Machine-learning estimates, not calculations

P-6m2 GaSe(0001) with a P6_3/mmc Nb4AlC3(0001) overlayer | ML-r²SCAN+rVV10 (remark: this method failed a lab check: work of separation) | separation work 1.32 J/m²
C2/c Ta2O5(110) with a P6_3/mmc Ti2GaC(0001) overlayer | ML-r²SCAN+rVV10 (remark: this method failed a lab check: work of separation) | separation work 2.93 J/m²
Im-3m W(110) on Pm-3m KMgF3(110) | ML-r²SCAN+rVV10 (remark: this method failed a lab check: work of separation) | separation work 0.7 J/m²
Fm-3m NaCl(100) with a P6_3/mmc MoSe2(0001) overlayer | ML-r²SCAN+rVV10 | separation work 0.26 J/m²
Fm-3m Rb2S(110) on Pmc21 AlGaN2(100) [wurtzite (11-20)] | ML-r²SCAN+rVV10 | separation work 0.77 J/m²
P6_3/mmc Hf2S(0001) with an Im-3m Na(100) overlayer | ML-r²SCAN+rVV10 | separation work 1.52 J/m²
P6_3mc ZnO(0001)B with a R-3m MgAl2Se4(0001) overlayer | ML-r²SCAN+rVV10 | separation work 0.4 J/m²
I4/mmm BaO2(001) with a Pm-3m VIr3(100) overlayer | ML-r²SCAN+rVV10 (remark: this method failed a lab check: work of separation) | separation work 4.25 J/m²
P-3m1 Sb2Te(0001) with a P-6m2 NbN(10-10) overlayer | ML-r²SCAN+rVV10 | separation work 0.46 J/m²
R-3m YOF(0001) with a P-3m1 Co2AlSi2(01-11) overlayer | ML-r²SCAN+rVV10 (remark: this method failed a lab check: work of separation) | separation work 0.54 J/m²
F-43m ZnS(110) with a Fm-3m CdF2(111) overlayer | ML-r²SCAN+rVV10 | separation work 0.46 J/m²
Fm-3m ThN(100) on Pnnm CaBr2(100) | ML-r²SCAN+rVV10 (remark: this method failed a lab check: work of separation) | separation work 0.46 J/m²
I4/mmm Ba2SnO4(001) with a P4_2/mnm RuO2(100) overlayer | ML-r²SCAN+rVV10 (remark: this method failed a lab check: work of separation) | separation work 0.55 J/m²
P6_3/mmc Pr(0001) with a P6_3/mmc Cr2AlC(10-10) overlayer | ML-r²SCAN+rVV10 | separation work 2.53 J/m²
I41/amd YSi2(001) on Fd-3m C(100) | ML-r²SCAN+rVV10 (remark: this method failed a lab check: work of separation) | separation work 3.8 J/m²
Pnma SrCaSi(001) with a P6_3mc CdS(0001)A overlayer | ML-r²SCAN+rVV10 | separation work 1.43 J/m²
film of Ce(111) on BN(0001) (layered boron nitride type) | ML-r²SCAN+rVV10 (remark: this method failed its lab check) | ideal work of separation (W_sep) 0.33 J/m²
Pm-3m UO3(110) with a P4/mmm CoPt(101) overlayer | ML-r²SCAN+rVV10 (remark: this method failed a lab check: work of separation) | separation work 1.12 J/m²
Fm-3m Cs2GeF6(110) with a Fm-3m InTe(110) overlayer | ML-r²SCAN+rVV10 (remark: this method failed a lab check: work of separation) | separation work 0.3 J/m²
I4/mmm Li2CN2(101) with a P2_12_12 Pd7Se4(010) overlayer | ML-r²SCAN+rVV10 (remark: this method failed a lab check: work of separation) | separation work 0.56 J/m²
R-3m LiRhO2(0001) with a Pm-3m YMg(111) overlayer | ML-r²SCAN+rVV10 (remark: this method failed a lab check: work of separation) | separation work 2.33 J/m²
film of Au(001) on spinel-structured ZnGa2O4(001) | ML-r²SCAN+rVV10 (remark: this method failed a lab check: a work of adhesion's change between two substrates) | ideal work of separation (W_sep) 1.08 J/m²
P63/mmc PtSb(10-10) on Fm-3m Co(100) | ML-r²SCAN+rVV10 | separation work 2.4 J/m²
Ti(0001) on TaN-ended TaN(11−21) (ε-TaN structure) | ML-r²SCAN+rVV10 (remark: this method has passed no lab check, and failed one on pairs that react) | ideal work of separation (W_sep) 4.34 J/m²